Surrogate-model predictions

Within estimated r²SCAN+rVV10, the HfMo2(100)/Ti5Si3(0001) interface is found to have a work of separation of 4.54 J/m². the CuSe2(010)/Cu2ZnGeS4(001) interface was studied in estimated r²SCAN+rVV10 (remark: this method failed a lab check: work of separation), where its work of separation equals 0.47 J/m². Within estimated r²SCAN+rVV10, the AlB2-type YSi2(11-20)/Be(10-11) interface is found to have a work of separation of 1.81 J/m². Within estimated r²SCAN+rVV10, the Cu(001)–Mo-terminated A15-structured Mo3Si(001) interface (remark: this method has passed no lab check, and failed one on pairs that react) is found to have a work of separation of 3.66 J/m².